ML-r²SCAN+rVV10 with HSE06 band edges predicts that Si<sub>S</sub> in Ba<sub>2</sub>P<sub>2</sub>S<sub>6</sub> [P2<sub>1</sub>/c] (in the growth that favours it most) (remark: further charges may be stable) has a defect formation energy with E<sub>F</sub> halfway between the VBM and CBM of 3.11 eV.
ML-r²SCAN with HSE06 band edges predicts that Pr<sub>Ca</sub> in fluorite CaF<sub>2</sub> (in the growth that favours it most) (remark: further charges may be stable) has a defect formation energy with E<sub>F</sub> halfway between the VBM and CBM of -2.32 eV.
an ML model of the study of a defect (r²SCAN, against HSE06's band edges) predicts that interstitial Co in Y7ScIn8O22 [Cc] (remark: further charges may be stable) has a mid-gap defect formation energy in the most favourable chemical-potential limit of 1.87 eV.
ML-r²SCAN+rVV10 with HSE06 band edges gives Sb<sub>S</sub> in SnPd<sub>2</sub>S<sub>12</sub> [P-1] (in the growth that favours it most) (remark: further charges may be stable) a defect formation energy with E<sub>F</sub> halfway between the VBM and CBM of 1.64 eV.
ML-r²SCAN with HSE06 band edges gives Te on As's site in Zn2As2O7 [C2/c] (in the growth that favours it most) (remark: further charges may be stable) a defect formation energy with E<sub>F</sub> halfway between the VBM and CBM of 0.83 eV.
an ML model of the study of a defect (r²SCAN, against HSE06's band edges) predicts that V<sub>Ga</sub> in GaBiO<sub>3</sub> [R3c] (remark: further charges may be stable) has a mid-gap defect formation energy in the most favourable chemical-potential limit of 1.05 eV.
ML-r²SCAN with HSE06 band edges gives Sn<sub>Sb</sub> in PtScSb [F-43m] (in the growth that favours it most) (remark: further charges may be stable) a defect formation energy with E<sub>F</sub> halfway between the VBM and CBM of -0.69 eV.
an ML model of the study of a defect (r²SCAN+rVV10, against HSE06's band edges) gives interstitial H in Ca3Ge2S2 [R-3m] (remark: further charges may be stable) a mid-gap defect formation energy in the most favourable chemical-potential limit of 1.03 eV.
ML-r²SCAN with HSE06 band edges predicts that N<sub>O</sub> in GaInZnO<sub>4</sub> [Cmcm] (in the growth that favours it most) (remark: further charges may be stable) has a defect formation energy with E<sub>F</sub> halfway between the VBM and CBM of 2.85 eV.
ML-r²SCAN+rVV10 with HSE06 band edges gives S<sub>Ag</sub> in Ag<sub>2</sub>SiS<sub>3</sub> [P2<sub>1</sub>/c] (in the growth that favours it most) (remark: further charges may be stable) a defect formation energy with E<sub>F</sub> halfway between the VBM and CBM of 0.95 eV.
ML-r²SCAN with HSE06 band edges predicts that Br<sub>O</sub> in Ba<sub>8</sub>In<sub>4</sub>As<sub>3</sub>IrO<sub>24</sub> [Pm] (in the growth that favours it most) (remark: further charges may be stable) has a defect formation energy with E<sub>F</sub> halfway between the VBM and CBM of 2.67 eV.
ML-r²SCAN with HSE06 band edges predicts that N<sub>i</sub> in NbMg<sub>2</sub>N<sub>3</sub> [Cmc2<sub>1</sub>] (in the growth that favours it most) (remark: further charges may be stable) has a defect formation energy with E<sub>F</sub> halfway between the VBM and CBM of 3.36 eV.